Neural-network predictions for materials that may not exist (not simulated directly):

Calculations on RhNiB [Pnma] with ML-r²SCAN, quasi-harmonic to first order yield a mean linear thermal expansion at 300 K by r2SCAN of 9 10⁻⁶/K.

With ML-r²SCAN, quasi-harmonic to first order, we obtain for TiGa₂O₅ [P2₁/c] a mean linear thermal expansion at 300 K by r2SCAN of 6 10⁻⁶/K.

Calculations on Ba₇Ag₈Pd₂F₇ [P4₂/mcm] with ML-r²SCAN yield a mean linear thermal expansion at 300 K of 19 ppm/K.

With ML-r²SCAN, we obtain for LaY₂Ge₄ [Pnma] a mean linear thermal expansion at 300 K of 13 ppm/K.

With ML-r²SCAN, we obtain for TiScN2 [P4/mmm] a mean linear thermal expansion at 300 K of 7 ppm/K.

With ML-r²SCAN, we obtain for Nb₃CrIr₂ [P2₁3] a mean linear thermal expansion at 300 K of 6 ppm/K.

With ML-r²SCAN, we obtain for Ni₂F₃ [P3̄m1] a mean linear thermal expansion at 300 K of 16 ppm/K.

Calculations on NaCl-type MgC with ML-r²SCAN, quasi-harmonic to first order yield a mean linear thermal expansion at 300 K by r2SCAN of 12 10⁻⁶/K.

Calculations on MgAu₃Ca₂ [I4₁/amd] with ML-r²SCAN, quasi-harmonic to first order yield a mean linear thermal expansion at 300 K by r2SCAN of 19 10⁻⁶/K.

With ML-r²SCAN, quasi-harmonic to first order, we obtain for GaSbO4 [Cmmm] a mean linear thermal expansion at 300 K by r2SCAN of 5 10⁻⁶/K.

With ML-r²SCAN, we obtain for Y₂PdPt₅ [Pbam] a mean linear thermal expansion at 300 K of 10 ppm/K.

With ML-r²SCAN, quasi-harmonic to first order, we obtain for Ba2Y7Zn21Ga4Pt19 [P6/mmm] a mean linear thermal expansion at 300 K by r2SCAN of 12 10⁻⁶/K.

Calculations on PdTe [P6₃/mmc] with ML-r²SCAN, quasi-harmonic to first order yield a mean linear thermal expansion at 300 K by r2SCAN of 15 10⁻⁶/K.

With ML-r²SCAN, we obtain for Rb₈Co₃O₈ [I4̄] a mean linear thermal expansion at 300 K of 23 ppm/K.

With ML-r²SCAN, we obtain for MgPd₂Te₆ [R3̄] a mean linear thermal expansion at 300 K of 15 ppm/K.

With ML-r²SCAN, we obtain for Sc3TiP4 [Cmmm] a mean linear thermal expansion at 300 K of 10 ppm/K.

Calculations on BaCaGaGe [Amm2] with ML-r²SCAN yield a mean linear thermal expansion at 300 K of 16 ppm/K.

Calculations on tetragonal Nb₅Ge₃ with ML-r²SCAN, quasi-harmonic to first order yield a mean linear thermal expansion at 300 K by r2SCAN of 8 10⁻⁶/K.

With ML-r²SCAN, quasi-harmonic to first order, we obtain for RhHfSbO₆ [P4₂nm] a mean linear thermal expansion at 300 K by r2SCAN of 3 10⁻⁶/K.

Calculations on spinel Mg₂GeO₄ with ML-r²SCAN yield a mean linear thermal expansion at 300 K of 7 ppm/K.

Calculations on Ge₃As₂Sb [C2/m] with ML-r²SCAN+rVV10, quasi-harmonic to first order yield a mean linear thermal expansion at 300 K by r2SCAN of 8 10⁻⁶/K.

Calculations on ScBO₃ [R3̄c] with ML-r²SCAN yield a mean linear thermal expansion at 300 K of 5 ppm/K.

With ML-r²SCAN, quasi-harmonic to first order, we obtain for W₄Fe₄Si₇ [I4/mmm] a mean linear thermal expansion at 300 K by r2SCAN of 7 10⁻⁶/K.

Calculations on Na₅Y₄Pd₄O₁₆F [I4̄] with ML-r²SCAN, quasi-harmonic to first order yield a mean linear thermal expansion at 300 K by r2SCAN of 12 10⁻⁶/K.

With ML-r²SCAN, we obtain for ordered Cd₀.₂₅Zn₀.₇₅Se [P4̄3m] a mean linear thermal expansion at 300 K of 7 ppm/K.

With ML-r²SCAN, quasi-harmonic to first order, we obtain for HfZr₄ScNb₄In₂ [R3m] a mean linear thermal expansion at 300 K by r2SCAN of 8 10⁻⁶/K.

Calculations on BaSrZnGe [F4̄3m] with ML-r²SCAN, quasi-harmonic to first order yield a mean linear thermal expansion at 300 K by r2SCAN of 21 10⁻⁶/K.

Calculations on PdOsSi [Cm] with ML-r²SCAN, quasi-harmonic to first order yield a mean linear thermal expansion at 300 K by r2SCAN of 7 10⁻⁶/K.

With ML-r²SCAN+rVV10, quasi-harmonic to first order, we obtain for BaAcBS4 [P21/m] a mean linear thermal expansion at 300 K by r2SCAN of 16 10⁻⁶/K.

Calculations on ordered Ba₀.₇₅Sr₂.₂₅Sm₄O₉ [C2/m] with ML-r²SCAN yield a mean linear thermal expansion at 300 K of 9 ppm/K.

Calculations on YPd₂ [Fd3̄m] with ML-r²SCAN, quasi-harmonic to first order yield a mean linear thermal expansion at 300 K by r2SCAN of 12 10⁻⁶/K.

Calculations on Ba₂Ta₂TeO₁₀ [Pbca] with ML-r²SCAN yield a mean linear thermal expansion at 300 K of 8 ppm/K.